# Machine-learning estimates

Compound	Space group	Case	Method	Remark	Result
MgAs4	P41212	Te on As's site	ML-HSE06	further charges may be stable	transition level above valence band (+1/0) 1.26 eV
Ca3Ga4O9	Cmm2	O vacancy	ML-HSE06	further charges may be stable	transition level above valence band (+1/0) 2.83 eV
Mg3ZnCd3CuTe2Se6	C2/c	-	ML-HSE06	-	formation energy -0.85 eV per atom
VCoMg2O6	P21/m	-	ML-r²SCAN+U and HSE06	-	electronic permittivity 5.70
V4NbO9(001)	P4/n	from the bulk band edges	ML-r²SCAN+U	-	ionization energy 5.08 eV
1L ZrSe2 in contact with AuIn2 (111)	-	-	ML-r²SCAN+rVV10	-	unrelaxed work of separation 0.57 J/m²
Ta2Ga3Ge	P63/mmc	-	ML-r2SCAN	-	bulk modulus 154 GPa
CaSn0.75Ge0.25O3/SrGeO3 on SrTiO3(001)	-	-	an ML model of a dielectric-dependent hybrid + SOC	this method failed a lab check	hole barrier from the first layer into the second -0.68 eV
NdRbSiTe4	Pnma	neutral Te vacancy defect, Te-rich conditions	ML-r²SCAN+rVV10	-	formation energy 1.69 eV
Nb3SiO8	P2/m	temperature: 300	ML-r2SCAN	-	mean lattice thermal conductivity with one isotope of each element at 300 K by the Boltzmann equation in r2SCAN 9.2 W/(m K)
HfI4	P2/c	Bi on I's site	an ML model of the study of a defect (r²SCAN+rVV10, against HSE06's band edges)	further charges may be stable	defect's formation energy in mid-gap, under the growth that favours it 1.80 eV
InGaAs (In fraction 0.5625)/In0.5625Ga0.4375As0.8125Sb0.1875 heterostructure, coherently strained to (001)-oriented In0.5625Ga0.4375As0.8125Sb0.1875	-	-	ML-HSE06 + SOC	this method failed a lab check	electron barrier from the first layer into the second 0.04 eV
Ag3InPd4Sr2	P-4m2	-	ML-r2SCAN	-	plasma frequency 4.28 eV
VCa2N3	Cmce	-	ML-r2SCAN	-	static dielectric constant 18.1
InCd2AgS4	I-42m	-	ML-r2SCAN	-	electronic permittivity by r2SCAN 5.99
GeS (100)/NdTe (100) interface	-	-	ML-r²SCAN+rVV10	this method failed a lab check	work of separation 0.73 J/m²
two-layer TaSe2 slab	-	-	ML-r²SCAN+rVV10	this method failed a lab check	work of separation 0.359 J/m²
In4C(001)	I4/mmm	-	ML-PBEsol	-	work function 3.97 eV
cubic CdS (110)/Hf3Al3C5 (0001) interface, fit 2	-	-	ML-r²SCAN+rVV10	this method failed a lab check	work of separation 1.91 J/m²
ordered Cs0.5Na0.5YF4	Pmmm	-	ML-r2SCAN	-	electron effective mass 0.65 electron masses
Ir (110)/In2O3 (110) interface	-	-	ML-r²SCAN+rVV10	this method failed a lab check	work of separation 2.51 J/m²
HfIrPt2	P4/mmm	-	ML-PBEsol	-	phonon-limited resistivity at 300 K 13.8 μΩ cm
a-Hf18W11.5O70.5	-	-	ML-r²SCAN with HSE06's shift	a learned potential made the glass; this method failed a lab check	predicted Tauc gap 4.16 eV
P-3m1 Co2AlSi2(11-20) on Fm-3m KH(100)	-	-	ML-r²SCAN+rVV10 with HSE06 band edges	this method failed a lab check	electron barrier 2.11 eV
Ti6Ga7Sn6	I4/mmm	-	ML-r2SCAN	-	predicted band gap 0.00 eV
CrGaH2Cl4	Immm	-	ML-r²SCAN+U+rVV10	-	shear modulus 11.0 GPa
BiLaO2Se	P21/m	-	ML-HSE06	-	electronic permittivity 6.16
Au2IrMg4	R-3m	Mg–Au antisite pair, charge: 0	ML-r2SCAN	-	energy to exchange two nearby atoms 1.68 eV
RbHoSe2 (0001) with a GaSe (0001) [P63/mmc] overlayer, fit 2	-	-	ML-r²SCAN+rVV10 with HSE06 band edges	4f levels left out	valence offset (film less substrate) -1.64 eV
Ag5Cu4	I4/mmm	-	ML-r2SCAN	-	formation energy 0.09 eV per atom
WTiCaO6	P312	substitutional N impurity at the O site	ML-DD-RSH-CAM	further charges may be stable	transition level above valence band (+1/0) 2.70 eV
NaMgIrH6	R-3m	Sc on Na's site	ML-r²SCAN with HSE06 band edges	further charges may be stable	transition level above valence band (0/-1) 4.79 eV